Approximate values: calculated results with some random noise added.

Q: What is the approximate HSE06 double acceptor level (-/2-) above Ev for an indium vacancy defect adjacent to a tin substitutional on indium (VIn–SnIn) in zinc blende InP (F4̄3m, cubic) (remark: Sn_In–v_In can rearrange into a lower defect)? A: about 0.7 eV.
Entry for the interface of InGaAs (43.75% In) with In₀.₈₇₅Al₀.₁₂₅As₀.₆₈₇₅P₀.₃₁₂₅, (110) orientation, at the in-plane lattice constant of InP: approximate HSE06 + spin-orbit coupling valence band offset ΔEv (positive if lower in In₀.₈₇₅Al₀.₁₂₅As₀.₆₈₇₅P₀.₃₁₂₅) = 0.11 eV.
For a substitutional Be impurity (Ga or In site) at the In₀.₂₅Ga₀.₇₅As/GaAs(001) interface (1.56×10¹⁴ atoms/cm²), we find the approximate r²SCAN energy of segregation to the interface from within In₀.₂₅Ga₀.₇₅As to be 0.06 eV.
For the energy of vacancy formation of diffusion of rhodium-site nickel via rhodium vacancies in fcc Rh, approximate r²SCAN yields about 1.67 eV.
This section concerns a scandium vacancy defect adjacent to a fluorine substitutional on oxygen (VSc–FO) in cubic Sc₂O₃ (Ia3̄, cubic), whose pairing energy (energy cost of separating the pair) for neutral pair from neutral constituents in approximate HSE06 is 4.68 eV.
As for diffusion of iridium-site palladium via iridium vacancies in fcc Ir, the energy of vacancy formation with approximate r²SCAN comes out at about 2.00 eV.
The approximate r2SCAN+rVV10 data give the work per unit area to separate the interface into two free surfaces for F-43m BAs(110) on I-42m Cu2CdSiTe4(110) as about 0.6 J m⁻².
For diffusion of ruthenium-site cobalt via ruthenium vacancies in hcp Ru, we find the approximate r²SCAN 3D migration barrier to be about 2.3 eV.
In this work, the valence band offset ΔEv (positive if lower in Bi₂Se₃) for 1L-Bi₂Se₃/1L-GaS (remark: this method failed a lab check: barrier for holes) at the approximate r2SCAN+rVV10 with HSE06 band edges level is -0.51 eV.
For a system consisting of PbSe(110)/MgPSe₃(0001), the approximate r2SCAN+rVV10 with HSE06 band edges conduction band offset ΔEc (positive if lower in MgPSe₃) is -0.63 eV.
Approximate r²SCAN predicts the transition level (2+/0) above Ev for F on O's site next to P on Si's site in HfSiO4 (I41/amd) to be 3.0 eV.
Property: upper bound for the barrier height of long-range 3-D migration; system: Hfᵢ diffusion in θ-Al₂O₃ (q=+4) (remark: The lowest form distorts the whole of the smaller supercell, so paths through it had only the larger one's lighter search; In r2SCAN a form with the displaced host atom further from the guest, or the host further rearranged, lies up to 0.3 eV below the lowest compact form); approximate r²SCAN value: about 2.8 eV.
In this work, the dopant energy on the Ge lattice site in the second Ge atomic layer from the interface, relative to the primary interface site for Sb in place of Ge or Si at the interface of Ge on Si(111) (1.95×10¹⁴ per cm²) at the approximate r²SCAN level is about 0.1 eV.
The approximate r²SCAN prediction for the migration energy barrier along the [0 1 0] direction of Auᵢ diffusion in θ-Al₂O₃ (q=+1) is about 0.87 eV.
With approximate dielectric-dependent hybrid + spin-orbit coupling, the conduction band offset ΔEc (positive if lower in BaTiO₃) for the interface of BaTiO₃ with K₀.₅Ag₀.₅NbO₃, (001) orientation, at the in-plane lattice constant of K₀.₅Ag₀.₅NbO₃ (remark: this method failed a lab check: barrier for electrons) is -0.32 eV.
The entry for B for Si in plane 4 (site 2, with 3 Ge and 1 Si as neighbours) at a contact of amorphous Ti0.33(Si,Ge)0.67 on Si0.5Ge0.5, sample 4 records the approximate r2SCAN (VASP, relaxed, force limit: 0.01) electron barrier height shift as about 0.53 eV.
For a gallium vacancy defect adjacent to a manganese substitutional on gallium (VGa–MnGa) in wurtzite GaN, the donor level (+/0) below Ec expected from approximate HSE06 is 1.75 eV.
